Predictions of a model fitted to DFT for known or invented materials.

Within ML-r2SCAN+rVV10, bismuth(0001) deposited on TiSi-ended pentatitanium trisilicide (10−11) (Mn5Si3 type) (remark: this method failed a lab check) is found to have a work of separation of 1.47 J/m².

Within ML-r2SCAN+rVV10, strontium(001) deposited on hafnium disilicide (101) (C49 type) (remark: this method failed a lab check) is found to have a work of separation of 1.74 J/m².

Cu3Au(111) deposited on yttrium oxyfluoride (0001) (rhombohedral oxyfluoride type) was studied in ML-r2SCAN+rVV10 (remark: this method failed a lab check), where its work of separation equals 0.45 J/m².

ruthenium aluminide (110) deposited on tantalum hemicarbide (01−11) (anti-CdI2 type) was studied in ML-r2SCAN+rVV10 (remark: this method failed a lab check), where its work of separation equals 4.21 J/m².

Within ML-r2SCAN+rVV10, chromium(110) deposited on tin dioxide (101) (rutile type) (remark: this method failed a lab check) is found to have a work of separation of 3.72 J/m².

ruthenium aluminide (110) deposited on CoO-ended PtCoO2(01−11) (delafossite type) was studied in ML-r2SCAN+rVV10 (remark: this method failed a lab check), where its work of separation equals 3.03 J/m².

Within ML-r2SCAN+rVV10, magnesium(0001) deposited on niobium nitride (001) (rock salt type) (remark: this method failed a lab check) is found to have a work of separation of 1.33 J/m².

Within ML-r2SCAN+rVV10, niobium(110) deposited on SrO-ended strontium titanate (001) (cubic perovskite type) (remark: this method failed a lab check) is found to have a work of separation of 1.24 J/m².